V3Ir on 4H-SiC(000-1) was studied in ML-r2SCAN with HSE06 band edges (remark: this method failed a lab check), where its E_c − E_F at the interface equals 1.40 eV. Within ML-r2SCAN, C-doped Ni at 700 K is found to have a grain boundary segregation free energy of -0.80 eV. Within ML-r2SCAN+rVV10 with HSE06 band edges, a Va_Te center in tetragonal MgHg₂Ba₂Te₅ (I4̄m2) (growth conditions most conducive to defect formation) (remark: further charges may be stable) is found to have a ΔH_f (E_F = E_VBM + E_g/2) of 0.97 eV. the Au(111)–Hf-terminated SrHfO₃(010) interface was studied in ML-r2SCAN+rVV10 with HSE06 band edges, where its E_c − E_F at the interface equals 3.30 eV. orthorhombic ZnPd₂BaO₆ (Cmmm) was studied in ML-r2SCAN, where its predicted E_g equals 0.19 eV. Within ML-r2SCAN, orthorhombic NaCu₂TaTe₄ (Ama2) is found to have an ε_∞ (r2SCAN) of 6.86. Within ML-r2SCAN+rVV10, P4₂/nmc ZrO₂(101) covered by R3̄m Bi₂Se₃(0001) (remark: this method failed a lab check) is found to have a work of separation of 0.36 J/m2. Within ML-r2SCAN+rVV10, 80Bi₂O₃–20Nb₂O₅ glass (mol%) (remark: a learned potential made the glass) is found to have a Young's modulus of 48.1 GPa. Within ML-r2SCAN+rVV10, a (0001)-oriented surface of hexagonal LaRu₂ (P6₃/mmc) is found to have a WF of 2.37 eV. amorphous Zn53Si26W21 oxide was studied in ML-r2SCAN with HSE06's shift (remark: a learned potential made the glass; this method failed a lab check), where its predicted Tauc gap energy E_T equals 4.32 eV. cubic BaSb (Fm3̄m) was studied in ML-PBEsol + spin-orbit coupling, where its room-temperature resistivity equals 66 μΩ-cm. Within an ML model of a dielectric-dependent hybrid + spin-orbit coupling, the BiAl₀.₅Sc₀.₅O₃/SrSnO₃ interface, strained to SrSn₀.₅Ti₀.₅O₃ (001) (remark: this method failed a lab check) is found to have a barrier height for holes going from the first layer to the second layer of 1.33 eV. A (213̄1)-oriented surface of hexagonal HfNi₃B₂ (P6/mmm) was studied in ML-r2SCAN, where its surface energy equals 2.43 J/m2. A neutral Te vacancy in CdAlSbTe (R3m) (Te-rich) was studied in ML-r2SCAN+rVV10, where its formation energy equals 2.54 eV. rhombohedral Cs₃InSe₃ (R3̄c) was studied in ML-HSE06, where its predicted E_g equals 2.90 eV. Within ML-r2SCAN, tetragonal Ca₂Ru₅Ga₉ (I4/mmm) is found to have a G-modulus of 82 GPa. Within ML-HSE06, triclinic BaMg₂Be₂SbH₇ (P1̄) is found to have a predicted E_g of 2.52 eV. Within ML-r2SCAN+rVV10, Ge₁₆Ga₂₀Se₆₄ glass (remark: a learned potential made the glass) is found to have a formation energy per atom (E_form) of -0.38 eV per atom. Within ML-r2SCAN+rVV10 with HSE06 band edges, P6₃/mmc MoSe₂(0001) deposited on P2/c InTaO₄(010) is found to have a barrier height for holes going from the film to the substrate of 2.31 eV. Within ML-HSE06, amorphous Si51La30Sr19 oxide (remark: a learned potential made the glass) is found to have a predicted band gap (tail states included) of 5.63 eV. Within ML-r2SCAN, tetragonal ScMgTcP₂ (I4̄m2) is found to have a Drude plasma frequency of 3.32 eV. tetragonal FrGaTe₂ (I4/mcm) was studied in ML-HSE06, where its predicted E_g equals 1.62 eV. Within ML-r2SCAN with HSE06's shift, Sb₁₉Ge₆Te₅₃S₂₂ glass (remark: a learned potential made the glass; this method failed a lab check) is found to have a predicted Tauc gap energy E_T of 0.73 eV. Within ML-r2SCAN+rVV10, P63/mmc Ru(0001) on P213 FeSi(110) (remark: this method failed a lab check) is found to have a work of separation of 5.03 J/m2.